Neural-network predictions for known or invented materials (not simulated directly)

Calculations on TbScPb (P6_3mc) with ML-r2SCAN yield an elastic tensor component C44 of 43.7 GPa. Calculations on BaLa2Ge2Ru3Au (P4/nmm) with ML-r2SCAN yield an elastic tensor component C44 of 16.7 GPa. With ML-r2SCAN+U, we obtain for Ba7Ca2Mn5O20 (Amm2) an elastic tensor component C44 of 40.9 GPa. With ML-r2SCAN+rVV10, we obtain for Pd8As4P3O (R-3m) an elastic tensor component C44 of 27.6 GPa. Calculations on Ti11Ir4Ga9 (Cmmm) with ML-r2SCAN yield an elastic tensor component C44 of 87.2 GPa. With ML-r2SCAN, we obtain for Ru6PdP2 (P-62m) an elastic tensor component C44 of 95.7 GPa. With ML-r2SCAN+rVV10, we obtain for Sb9H9Br3 (P-1) an elastic tensor component C44 of 7.1 GPa. With ML-r2SCAN, we obtain for HfZrTiZn (Imm2) an elastic tensor component C44 of 61.4 GPa. Calculations on Rh2IrO6 (C2/m) with ML-r2SCAN yield an elastic tensor component C44 of 133.8 GPa. With ML-r2SCAN, we obtain for YHo2Cu12Ag2Au (C2/m) an elastic tensor component C44 of 40.8 GPa. With ML-r2SCAN, we obtain for Y5GaAg4 (P4/mmm) an elastic tensor component C44 of 37.2 GPa. Calculations on Mg2Cu3AgGa4 (P-4m2) with ML-r2SCAN yield an elastic tensor component C44 of 29.2 GPa.